# A fitted model's guesses for possibly hypothetical materials

Calculations on a (102)-oriented ZnGa2SiAs4 surface [I-42m] with ML-r²SCAN+rVV10 yield a VBM depth below vacuum of 5.25 eV.

Calculations on the interface of ZnxCd1−xSe (x = 0.1875) with In0.625Ga0.375As0.5P0.5 on InP(001) with ML-HSE06+SOC (remark: this method failed a lab check) yield a valence-band offset (first layer minus the second layer) of -0.58 eV.

Calculations on LiAgPtF6 [P-31c] with ML-DFT (r2SCAN) yield a total (electronic + ionic) dielectric constant of 5.65.

With ML-DFT (r2SCAN), we obtain for La2RuTi3Sb4 [P-4m2] a predicted VBM–CBM gap of 0.00 eV.

With ML-r²SCAN+rVV10, we obtain for double-layer (BrO)2SO4 (remark: this method failed a lab check) a separation energy per unit area of 0.209 J m-2.

Calculations on Lu on InAlAs2(110) with ML-DFT (r2SCAN) yield an interfacial energy of -2.68 J m-2.

Calculations on SrAg2GeS4 [P-1] with ML-DFT (r2SCAN) yield a hole effective mass m_p* of 0.60 m₀.

Calculations on a MoAl5 contact to InGaAs2(001) with ML-DFT (r2SCAN) yield an interfacial energy of 0.96 J m-2.

Calculations on Au at an interstitial site (Au_i) in ReNCl4 [I4] with an ML model of the study of a defect (r²SCAN+rVV10, against HSE06's band edges) (remark: further charges may be stable) yield a defect formation enthalpy at mid-gap E_F under the growth conditions most favourable to the defect of 0.70 eV.

With ML-DFT (r2SCAN), we obtain for amorphous As73Ta22Al5 oxide (remark: a learned potential made the glass) an energy of formation of -2.18 eV/atom.

With ML-r²SCAN+rVV10, we obtain for a-Ti0.57Mg0.22Ta0.21O1.89 (remark: a learned potential made the glass) an E of 116 GPa.

With ML-DFT (r2SCAN), we obtain for LaZrSi3 [Cmcm] a resistivity ρ at 300 K of 35.5 μΩ-cm.

Calculations on KCdYS2 [P4/mcc] with ML-r²SCAN+rVV10 yield a predicted VBM–CBM gap of 0.00 eV.

Calculations on NdZn(100) [Pm-3m] on a Ba2ZrO4(001) [I4/mmm] substrate with ML-r²SCAN+rVV10 (remark: this method failed a lab check) yield a work of separation per unit area of 1.12 J m-2.

With ML-DFT (r2SCAN), we obtain for ScMn2Pt [P4/mmm] a Drude plasma energy ħΩ_p of 3.81 eV.

With ML-DFT (r2SCAN), we obtain for Hg solute in Al at 400 K a GB segregation free energy of -0.46 eV.

Calculations on a film of NbSi2(10-10) [P6_222] on CaIn2P2(10-10) [P6_3/mmc] with ML-r²SCAN+rVV10 with HSE06 band edges (remark: this method failed a lab check) yield a Φ_Bn of 1.29 eV.

Calculations on amorphous Hf37Nb36Cr27 oxide with ML-DFT (r2SCAN) (remark: a learned potential made the glass) yield a static relative permittivity ε_r of 17.6.

Calculations on Be3GeAs2S2 [Pmma] with ML-r²SCAN+rVV10 yield an isotopically pure average lattice thermal conductivity at 300 K (r2SCAN, BTE) of 50 W m⁻¹ K⁻¹.

With ML-r²SCAN+U, we obtain for Ag2Li(H2P2O7)2·2H2O [P-1] an enthalpy of formation of -1.68 eV/atom.

Calculations on a film of Pd3Sn(111) [Pm-3m] on MoS2(0001) [R3m] with ML-r²SCAN+rVV10 with HSE06 band edges (remark: this method failed a lab check) yield a Φ_Bn of 0.51 eV.

With ML-r²SCAN+rVV10, we obtain for Hf2Si(001) [I4/mcm] on an In2Ge2O7(010) [C2/m] substrate (remark: this method failed a lab check) a work of separation per unit area of 3.80 J m-2.

With ML-r²SCAN+rVV10, we obtain for Be2In2Te3Se2 [P-3m1] a predicted VBM–CBM gap of 1.03 eV.

With ML-r²SCAN+rVV10, we obtain for a-Si0.58B0.18Al0.17Ti0.07O1.82 (remark: a learned potential made the glass) a formation energy E_f of -2.93 eV/atom.